Estimates, from a fitted model

entry: H8Na3Pa (I4/mmm, No. 139) | ML-estimated atomic volume | 11.64 Å³/atom